Compound; Space group; Case; Theory; Result
Sn(100) on CaWO4(001) (scheelite structure); -; -; ML-r2SCAN+rVV10 with HSE06 band edges; n-type barrier height 1.16 eV
La2Rh5B4; Fmmm; (113) surface; ML-RPBE; RPBE adsorption energy of N -1.32 eV